NaCa2Fe2N3 in C2/c, no. 15
functional: ML-r2SCAN meta-GGA
splitting between the lowest CB and the next like-spin CB: 0.12 eV

Ti2InVCl6 in P-1, no. 2
functional: ML-r2SCAN+U+rVV10
splitting between the lowest CB and the next like-spin CB: 0.03 eV

NiFe5O9 in P-1, no. 2
functional: ML-r2SCAN+U
splitting between the lowest CB and the next like-spin CB: 0.16 eV

V11O14 in P-1, no. 2
functional: ML-r2SCAN+U
splitting between the lowest CB and the next like-spin CB: 0.03 eV

Ba2MnPoSF2 in P-1, no. 2
functional: ML-r2SCAN meta-GGA
splitting between the lowest CB and the next like-spin CB: 0.17 eV

Mn(AsF6)2 (manganese(II) hexafluoroarsenate) in P-1, no. 2
functional: ML-r2SCAN+U
splitting between the lowest CB and the next like-spin CB: 0.59 eV

Ba3Cu2Fe2O5Te2 in I4/mmm, no. 139
functional: ML-r2SCAN meta-GGA
splitting between the lowest CB and the next like-spin CB: 0.00 eV

BiFe3O6 in Pc, no. 7
functional: ML-r2SCAN+U
splitting between the lowest CB and the next like-spin CB: 0.03 eV

Mn2Zr3Te8 in C2/m
functional: ML-r2SCAN meta-GGA
splitting between the lowest CB and the next like-spin CB: 0.10 eV

Ag2CoIO6 in R3, no. 146
functional: ML-r2SCAN meta-GGA
splitting between the lowest CB and the next like-spin CB: 1.27 eV

NaTl2MoF6 in Fm-3m, no. 225
functional: ML-r2SCAN+U
splitting between the lowest CB and the next like-spin CB: 1.18 eV

Eu2MnGe2O7 in P-421m, no. 113
functional: ML-r2SCAN+U
splitting between the lowest CB and the next like-spin CB: 1.39 eV

Be4Cd4Co2S5O5 in C2, no. 5
functional: ML-r2SCAN+U
splitting between the lowest CB and the next like-spin CB: 0.26 eV

Ca2Co(AlO3)2 in C2/m, no. 12
functional: ML-r2SCAN+U
splitting between the lowest CB and the next like-spin CB: 0.53 eV

MnZr(SbO4)2 in C2
functional: ML-r2SCAN+U
splitting between the lowest CB and the next like-spin CB: 1.85 eV

MgPuSn2O8 in Cmmm, no. 65
functional: ML-r2SCAN+U
splitting between the lowest CB and the next like-spin CB: 0.12 eV

K4Co7O14 in R3, no. 146
functional: ML-r2SCAN+U
splitting between the lowest CB and the next like-spin CB: 0.03 eV

Li4NiPtO6 in C2, no. 5
functional: ML-r2SCAN+U
splitting between the lowest CB and the next like-spin CB: 0.15 eV

Cs2EuBr4 in Pbam, no. 55
functional: ML-r2SCAN+rVV10
splitting between the lowest CB and the next like-spin CB: 0.30 eV

TlU(GeO4)2 in P-3m1, no. 164
functional: ML-r2SCAN+U
splitting between the lowest CB and the next like-spin CB: 0.05 eV

RbNi(CN)2I in Pmn21, no. 31
functional: ML-r2SCAN meta-GGA
splitting between the lowest CB and the next like-spin CB: 0.02 eV

K2CoF4 (potassium tetrafluorocobaltate(II)) in I4/mmm, no. 139
functional: ML-r2SCAN+U
splitting between the lowest CB and the next like-spin CB: 0.50 eV

CeEr3S6 in P21/m, no. 11
functional: ML-r2SCAN meta-GGA
splitting between the lowest CB and the next like-spin CB: 0.38 eV

K3Ca6Mn5In2F30 in R-3, no. 148
functional: ML-r2SCAN+U+rVV10
splitting between the lowest CB and the next like-spin CB: 1.11 eV

Fe2Cu2Si2Sn2O11 in C2, no. 5
functional: ML-r2SCAN+U
splitting between the lowest CB and the next like-spin CB: 0.21 eV

NiPuO3 in Pnma, no. 62
functional: ML-r2SCAN meta-GGA
splitting between the lowest CB and the next like-spin CB: 0.01 eV

Ga2UCl6 in P21/c, no. 14
functional: ML-r2SCAN+U+rVV10
splitting between the lowest CB and the next like-spin CB: 0.00 eV

CaDyCuTe2S in Cmcm, no. 63
functional: ML-r2SCAN+rVV10
splitting between the lowest CB and the next like-spin CB: 0.30 eV

KCu2ZrBr8 in P-1, no. 2
functional: ML-r2SCAN+rVV10
splitting between the lowest CB and the next like-spin CB: 1.58 eV

CsTlMnBr4 in P21/m, no. 11
functional: ML-r2SCAN+U+rVV10
splitting between the lowest CB and the next like-spin CB: 0.08 eV

MnTlCuBi2F12 in P21/c, no. 14
functional: ML-r2SCAN+U
splitting between the lowest CB and the next like-spin CB: 0.01 eV

Na2RuO3 in C2/m, no. 12
functional: ML-r2SCAN+U
splitting between the lowest CB and the next like-spin CB: 0.02 eV